Surrogate-model predictions

We ran surrogate HSE06 on a Mg–H defect pair ($\mathrm{Mg_{Mo}}$–$\mathrm{H_{i}}$) in 2H-molybdenum disulfide (space group P6$_{3}$/mmc, #194) and found that its binding energy (positive if they attract) (between neutral defects) is 1.78 eV.

When a C–Ga defect pair ($\mathrm{C_{O}}$–$\mathrm{Ga_{Al}}$) in theta-alumina is calculated with estimated HSE06, the binding energy (positive if they attract) (C_O(+3) + Ga_Al(0) → C_O–Ga_Al(+3)) is 0.19 eV.

When a W–Zr defect pair ($\mathrm{W_{Hf}}$–$\mathrm{Zr_{Hf}}$) in ferroelectric orthorhombic hafnium oxide is calculated with estimated HSE06, the binding energy (positive if they attract) (W_Hf(+2) + Zr_Hf(0) → W_Hf–Zr_Hf(+2)) is 0.02 eV.

We ran ML-predicted HSE06 on a Bi–Re defect pair ($\mathrm{Bi_{Ge}}$–$\mathrm{Re_{Si}}$) in zincblende Si$_{0.5}$Ge$_{0.5}$ (chemically ordered alloy) and found that its binding energy (positive if they attract) (Bi_Ge(+1) + Re_Si(-1) + e⁻ → Bi_Ge–Re_Si(-1)) is 0.77 eV.

When a Hf–C defect pair ($\mathrm{Hf_{Ga}}$–$\mathrm{C_{i}}$) in beta-gallium oxide (space group C2/m, #12) is calculated with ML-HSE06, the binding energy (positive if they attract) (Hf_Ga(+1) + C_i(+2) → Hf_Ga–C_i(+3)) is -0.86 eV.

When an O–Sr defect pair ($\mathrm{O_{N}}$–$\mathrm{Sr_{Ga}}$) in GaN (gallium nitride) is calculated with surrogate HSE06, the binding energy (positive if they attract) (Fermi level at mid-gap) is 1.26 eV.

We ran estimated HSE06 on a B–P defect pair ($\mathrm{B_{Si}}$–$\mathrm{P_{O}}$) in α-quartz silica (space group P3$_{2}$21, #154) and found that its binding energy (positive if they attract) (B_Si(+1) + P_O(+3) → B_Si–P_O(+4)) is 5.32 eV.

We ran estimated HSE06 on a Cu–Si defect pair ($\mathrm{Cu_{Sn}}$–$\mathrm{Si_{Sn}}$) in romarchite (tin monoxide) and found that its binding energy (positive if they attract) (Cu_Sn(-1) + Si_Sn(0) → Cu_Sn–Si_Sn(-1)) is 0.13 eV.

We ran ML-predicted HSE06 on a Cl–La defect pair ($\mathrm{Cl_{N}}$–$\mathrm{La_{B}}$) in h-boron nitride and found that its binding energy (positive if they attract) (Fermi level at mid-gap) is 1.69 eV.

We ran ML-HSE06 on a Cr–Li defect pair ($\mathrm{Cr_{Si}}$–$\mathrm{Li_{i}}$) in Si (silicon) and found that its binding energy (positive if they attract) (Cr_Si(+1) + Li_i(+1) → Cr_Si–Li_i(+2)) is -0.12 eV.

We ran estimated HSE06 on Cl on P's site next to Zn on In's site in zinc-blende InP (space group F-43m) and found that its binding energy (positive if they attract) (between neutral defects) is 1.89 eV.

When a Na–Sc defect pair ($\mathrm{Na_{Al}}$–$\mathrm{Sc_{Al}}$) in AlN (aluminum nitride) is calculated with ML-estimated HSE06, the binding energy (positive if they attract) (Na_Al(-2) + Sc_Al(0) → Na_Al–Sc_Al(-2)) is 0.02 eV.

We ran ML-HSE06 on C on Si's site next to interstitial F in 3C-SiC (space group F-43m) and found that its binding energy (positive if they attract) (C_Si(0) + F_i(+1) → C_Si–F_i(+1)) is 1.24 eV.

We ran ML-HSE06 on Li on Zr's site next to Nb on Zr's site in monoclinic ZrO2 (space group P21/c) and found that its binding energy (positive if they attract) (Li_Zr(+1) + Nb_Zr(+1) → Li_Zr–Nb_Zr(+2)) is 0.06 eV.

When a Si–Ta defect pair ($\mathrm{Si_{N}}$–$\mathrm{Ta_{Si}}$) in beta-silicon nitride is calculated with surrogate HSE06, the binding energy (positive if they attract) (between neutral defects) is 2.43 eV.

We ran estimated HSE06 on an Al–Li defect pair ($\mathrm{Al_{Zr}}$–$\mathrm{Li_{i}}$) in zircon (ZrSiO$_{4}$) and found that its binding energy (positive if they attract) (between neutral defects) is 6.25 eV.

When a Ca–Cd defect pair ($\mathrm{Ca_{Ga}}$–$\mathrm{Cd_{Ga}}$) in GaP (gallium phosphide) is calculated with ML-predicted HSE06, the binding energy (positive if they attract) (between neutral defects) is 0.11 eV.

We ran surrogate HSE06 on a Cr–Li defect pair ($\mathrm{Cr_{C}}$–$\mathrm{Li_{i}}$) in C (carbon) (space group Fd$\bar{3}$m, #227) and found that its binding energy (positive if they attract) (Cr_C(+1) + Li_i(+1) → Cr_C–Li_i(+2)) is 0.19 eV.

When a N–K defect pair ($\mathrm{N_{O}}$–$\mathrm{K_{i}}$) in ordered Hf$_{0.5}$Zr$_{0.5}$O$_{2}$ (space group Pc, #7) (chemically ordered alloy) is calculated with estimated HSE06, the binding energy (positive if they attract) (between neutral defects) is 3.85 eV.

When a Na–O defect pair ($\mathrm{Na_{Zn}}$–$\mathrm{O_{S}}$) in zincblende zinc sulfide (space group F$\bar{4}$3m, #216) is calculated with ML-predicted HSE06, the binding energy (positive if they attract) (Na_Zn(-1) + O_S(0) → Na_Zn–O_S(-1)) is 0.79 eV.

When Te on O's site next to interstitial H in ceria (CeO2) (space group Fm-3m) is calculated with surrogate HSE06, the binding energy (positive if they attract) (Fermi level at mid-gap) is 0.51 eV.

When In on Y's site next to Si on Y's site in cubic Y2O3 (space group Ia-3) is calculated with ML-predicted HSE06, the binding energy (positive if they attract) (between neutral defects) is 0.38 eV.

When a K–vacancy defect pair ($\mathrm{K_{Al}}$–$\mathrm{V_{As}}$) in AlAs (aluminum arsenide) is calculated with surrogate HSE06, the binding energy (positive if they attract) (Fermi level at the conduction band's bottom) is 0.91 eV.

We ran ML-predicted HSE06 on a La–Cu defect pair ($\mathrm{La_{Sc}}$–$\mathrm{Cu_{i}}$) in bixbyite scandium oxide and found that its binding energy (positive if they attract) (Fermi level at mid-gap) is 0.16 eV.

When a S–F defect pair ($\mathrm{S_{O}}$–$\mathrm{F_{i}}$) in rhombohedral lanthanum aluminate is calculated with ML-predicted HSE06, the binding energy (positive if they attract) (S_O(+2) + F_i(-1) → S_O–F_i(+1)) is 1.46 eV.

When a Mg–Ta defect pair ($\mathrm{Mg_{Si}}$–$\mathrm{Ta_{Hf}}$) in zircon-type hafnium silicate is calculated with surrogate HSE06, the binding energy (positive if they attract) (Mg_Si(-2) + Ta_Hf(+1) → Mg_Si–Ta_Hf(-1)) is 1.13 eV.

When a P–P defect pair ($\mathrm{P_{In}}$–$\mathrm{P_{In}}$) in bixbyite indium oxide is calculated with ML-estimated HSE06, the binding energy (positive if they attract) (P_In(+2) + P_In(+2) → P_In–P_In(+4)) is 0.08 eV.

When an Y–vacancy defect pair ($\mathrm{Y_{Zn}}$–$\mathrm{V_{In}}$) in InGaZnO$_{4}$ (IGZO) (space group P2/m, #10) (chemically ordered alloy) is calculated with estimated HSE06, the binding energy (positive if they attract) (between neutral defects) is 2.15 eV.

When Al on Ti's site next to Sr on Ti's site in anatase TiO2 (space group I41/amd) is calculated with ML-estimated HSE06, the binding energy (positive if they attract) (between neutral defects) is 1.01 eV.